| formula | symmetry | method | remark | highest Γ-point phonon frequency [cm⁻¹] |
|---|---|---|---|---|
| CaMg(AsO4)F | C2/c | ML-r2SCAN | without LO-TO splitting | 860 |
| Gd2Zn3Ni4O10 | Amm2, #38 | ML-HSE06 | without LO-TO splitting | 641 |
| La3Al2Ga4 | F-43m, #216 | ML-r2SCAN | without LO-TO splitting | 274 |
| LaZn3Ga3Bi3P3O9 | P-1, #2 | ML-r2SCAN+rVV10 | without LO-TO splitting | 764 |
| Ba2Nb2Ag2Mo4Ir2O23 | P-1, #2 | ML-r2SCAN | without LO-TO splitting | 903 |
| Pb5Zr3Mn2O15 | Cm, #8 | ML-r2SCAN | without LO-TO splitting | 741 |
| YPt2Fe2 | I4/mmm, #139 | ML-r2SCAN | without LO-TO splitting | 264 |
| PdHf14ZrO32 | P-1, #2 | ML-r2SCAN | without LO-TO splitting | 787 |
| Ba3La2Sb4 | P41 | ML-r2SCAN | without LO-TO splitting | 139 |
| Rb7BaMn7InAs8 | Cc, #9 | ML-r2SCAN+rVV10 | without LO-TO splitting | 254 |
| SrSiSeO5 | P-1, #2 | ML-r2SCAN+U | without LO-TO splitting | 1018 |
| Ta2WSe2S4 | P3m1, #156 | ML-r2SCAN+rVV10 | without LO-TO splitting | 396 |
| InGaMoO6 | P321, #150 | ML-r2SCAN | without LO-TO splitting | 828 |
| Sr2Ge | Pnma, #62 | ML-r2SCAN | without LO-TO splitting | 162 |
| MgNiF4 | I41md | ML-r2SCAN+U | without LO-TO splitting | 545 |
| Sr2CrO4 | I4/mmm, #139 | ML-r2SCAN | without LO-TO splitting | 580 |
| SrMn(SeO4)2 | R-3 | ML-r2SCAN+U | without LO-TO splitting | 881 |
| Gd2W4O15 | Pbca, #61 | ML-r2SCAN | without LO-TO splitting | 1035 |
| C7H14Br2O3 | Pmn21 | ML-r2SCAN | without LO-TO splitting | 3206 |
| PdSiSe3 | C2/m, #12 | ML-r2SCAN+rVV10 | without LO-TO splitting | 474 |
| La2Zr2O7 pyrochlore | - | ML-r2SCAN | without LO-TO splitting | 735 |
| CdNi3O4 | P3m1 | ML-r2SCAN | without LO-TO splitting | 577 |
| Fe2PtO6 | Pnnm, #58 | ML-r2SCAN+U | without LO-TO splitting | 670 |
| Co2Fe3Ti(PO4)6 | R3, #146 | ML-r2SCAN+U | without LO-TO splitting | 1167 |